Machine-learning estimates for known or invented materials (not first-principles results).

Q: What does ML-r2SCAN give for Ho4CuS2 (Cmcm)?
A: The B0 is 83 GPa.

Q: What does ML-r2SCAN+rVV10 give for a (130)-oriented surface of Ca-Bi compound CaBi2 (Cmcm)?
A: The E_vac − EF is 3.77 eV.